AgBaLuS3(100) surface (C2/m, #12) | ML-r2SCAN meta-GGA | ionization potential: 4.66 eV
Tl in an hcp Co matrix (T = 500 K) | ML-r2SCAN meta-GGA | free energy of segregation to grain boundaries: -0.83 eV